# Neural-network predictions for real and hypothetical materials (not simulated directly)

1. Sb$_3$TeS$_2$ in P-3m1: ML-DFT-HSE06 predicted energy band gap 0.00 eV
2. Ba$_2$Sb$_2$O$_7$ in Imma: ML-DFT-HSE06 predicted energy band gap 2.70 eV
3. GeNbO4 in P1: ML-HSE06+D3 predicted energy band gap 2.74 eV
4. Ca$_2$LuTiGa$_2$ClO$_9$ in P-1: ML-DFT-HSE06 predicted energy band gap 4.13 eV
5. BeInNbO$_5$ in C2/c: ML-DFT-HSE06 predicted energy band gap 4.25 eV
6. barium selenate in I4$_1$/a: ML-DFT-HSE06 predicted energy band gap 6.09 eV
7. Ru2Ti3Pd2IrIn3 in P3m1: ML-HSEsol predicted energy band gap 0.00 eV
8. La$_2$SiH$_{18}$C$_6$N$_2$Cl$_4$ in P1: ML-DFT-HSE06 predicted energy band gap 5.41 eV
9. ZnTiWO$_6$ in Amm2: ML-DFT-HSE06 predicted energy band gap 3.53 eV
10. Sm3NbO7 in P21/c: ML-DD-r2SCANH with spin-orbit coupling (remark: 4f levels left out) predicted energy band gap 5.31 eV
11. Ba$_5$Tm$_2$Hf$_2$Os$_2$O$_{16}$ in Pmc2$_1$: ML-DFT-HSE06 (remark: 4f levels left out) predicted energy band gap 1.35 eV
12. Na$_3$B$_5$O$_9$·H$_2$O in Pca2$_1$: ML-DD-RSH-CAM with spin-orbit coupling predicted energy band gap 9.90 eV